Rough figures, taken from calculations and perturbed at random

At the approximate HSE06 level, Y on Hf's site next to interstitial F in monoclinic HfO2 (remark: Y_Hf–F_i(+1) can rearrange into a lower defect; Y_Hf–F_i(+1) is lower with its parts further apart; the host may rearrange around Y_Hf–F_i(+1); a lower state of Y_Hf–F_i(+1) may be missing; Y_Hf–F_i(0) can rearrange into a lower defect; the host may rearrange around Y_Hf–F_i(0); Y_Hf–F_i can rearrange into a lower defect) shows a +1/0 ionization level above the VBM of 0.64 eV.